At the ML-r²SCAN level, Ruddlesden–Popper Li2SrTa2O7 (No. 139) (300 K) shows a phonon thermal conductivity of the isotopically pure crystal of 4.7 W/(m·K).
At the ML-r2SCAN+rVV10 level, Na2Ca3Pa3AgS12 (No. 74) shows a r2SCAN-BTE orientationally averaged lattice thermal conductivity at room temperature in the isotopically pure limit of 1.38 W/(m·K).
According to ML-r2SCAN+rVV10, Ba3LaCuSn2As6 (No. 82) (300 K) has a phonon thermal conductivity of the isotopically pure crystal of 0.93 W/(m·K).
At the ML-r²SCAN level, InSiTe3 (P-31m) (temperature: 300) shows a r2SCAN-BTE orientationally averaged lattice thermal conductivity at room temperature in the isotopically pure limit of 1.83 W/(m·K).
According to ML-r²SCAN, cadmium chromium sulfide (CdCr2S4) (No. 227) (300 K) has a phonon thermal conductivity of the isotopically pure crystal of 14.1 W/(m·K).
According to ML-r2SCAN+rVV10, Cu2CdSiSe4 (No. 31) (300 K) has a phonon thermal conductivity of the isotopically pure crystal of 2.81 W/(m·K).
According to ML-r2SCAN+rVV10, Li2CdSiTeSe3 (No. 8) has a r2SCAN-BTE orientationally averaged lattice thermal conductivity at room temperature in the isotopically pure limit of 3.4 W/(m·K).
At the ML-r2SCAN+rVV10 level, TiGa2N3 (No. 31) shows a r2SCAN-BTE orientationally averaged lattice thermal conductivity at room temperature in the isotopically pure limit of 55 W/(m·K).
At the ML-r²SCAN level, hafnium(IV) nitride (Hf3N4) (No. 166) shows a r2SCAN-BTE orientationally averaged lattice thermal conductivity at room temperature in the isotopically pure limit of 5.1 W/(m·K).
According to ML-r²SCAN, Li7TaO6 (No. 1) (temperature: 300) has a r2SCAN-BTE orientationally averaged lattice thermal conductivity at room temperature in the isotopically pure limit of 3.15 W/(m·K).
At the ML-r2SCAN+rVV10 level, Y2Al2SeS5 (No. 8) (temperature: 300) shows a r2SCAN-BTE orientationally averaged lattice thermal conductivity at room temperature in the isotopically pure limit of 2.50 W/(m·K).
At the ML-r2SCAN+rVV10 level, Be6NiIrTe8 (Pmm2) (temperature: 300) shows a r2SCAN-BTE orientationally averaged lattice thermal conductivity at room temperature in the isotopically pure limit of 21.4 W/(m·K).
According to ML-r²SCAN, BiGaP2 (No. 26) (300 K) has a phonon thermal conductivity of the isotopically pure crystal of 10.5 W/(m·K).
At the ML-r²SCAN level, La2CuSe4 (No. 14) (300 K) shows a phonon thermal conductivity of the isotopically pure crystal of 0.63 W/(m·K).
At the ML-r²SCAN level, YScSe3 (No. 13) (300 K) shows a phonon thermal conductivity of the isotopically pure crystal of 2.53 W/(m·K).
According to ML-r2SCAN+U, Zn2V3O8 (No. 12) (300 K) has a phonon thermal conductivity of the isotopically pure crystal of 4.6 W/(m·K).
According to ML-r2SCAN+D4, CsUMoPdS6 (No. 63) (temperature: 300) has a r2SCAN-BTE orientationally averaged lattice thermal conductivity at room temperature in the isotopically pure limit of 2.32 W/(m·K).
According to ML-r2SCAN+rVV10, Li3InO3 (No. 1) (300 K) has a phonon thermal conductivity of the isotopically pure crystal of 5.2 W/(m·K).
At the ML-r²SCAN level, C6H9Br2IN2 (No. 2) (300 K) shows a phonon thermal conductivity of the isotopically pure crystal of 0.95 W/(m·K).
At the ML-r2SCAN+D4 level, Tm2MgAt2Cl2O2 (No. 164) (temperature: 300) shows a r2SCAN-BTE orientationally averaged lattice thermal conductivity at room temperature in the isotopically pure limit of 4.7 W/(m·K).
At the ML-r²SCAN level, CuNiPt2O6 (No. 18) (300 K) shows a phonon thermal conductivity of the isotopically pure crystal of 17.3 W/(m·K).
According to ML-r²SCAN, SrZn2As2 (No. 164) (300 K) has a phonon thermal conductivity of the isotopically pure crystal of 5.2 W/(m·K).
At the ML-r²SCAN level, kesterite copper magnesium tin sulfide (300 K) shows a phonon thermal conductivity of the isotopically pure crystal of 5.7 W/(m·K).
At the ML-r2SCAN+rVV10 level, BaZn2As2 (No. 164) (temperature: 300) shows a r2SCAN-BTE orientationally averaged lattice thermal conductivity at room temperature in the isotopically pure limit of 4.5 W/(m·K).
According to ML-r2SCAN+rVV10, V4Ag2HgGe2S12 (No. 2) (temperature: 300) has a r2SCAN-BTE orientationally averaged lattice thermal conductivity at room temperature in the isotopically pure limit of 1.06 W/(m·K).
According to ML-r2SCAN+rVV10, Na4La3MnSe8O6 (No. 62) (temperature: 300) has a r2SCAN-BTE orientationally averaged lattice thermal conductivity at room temperature in the isotopically pure limit of 0.95 W/(m·K).
According to ML-r²SCAN, Zn4GeSb6As2 (P-1) (temperature: 300) has a r2SCAN-BTE orientationally averaged lattice thermal conductivity at room temperature in the isotopically pure limit of 7.6 W/(m·K).
According to ML-r²SCAN, CeHf3O8 (No. 13) has a r2SCAN-BTE orientationally averaged lattice thermal conductivity at room temperature in the isotopically pure limit of 4.7 W/(m·K).
According to ML-r2SCAN+rVV10, Mg2Si2SnTe4 (I-42d) has a r2SCAN-BTE orientationally averaged lattice thermal conductivity at room temperature in the isotopically pure limit of 3.3 W/(m·K).
According to ML-r²SCAN, SnAs2 (No. 14) (300 K) has a phonon thermal conductivity of the isotopically pure crystal of 4.8 W/(m·K).
According to ML-r2SCAN+rVV10, Sm9Mn2Cu3Sn3S23 (No. 8) (300 K) has a phonon thermal conductivity of the isotopically pure crystal of 1.06 W/(m·K).
According to ML-r²SCAN, MgMnFeTaO6 (R3) (at 300 K) has a phonon thermal conductivity of the isotopically pure crystal of 6.0 W/(m·K).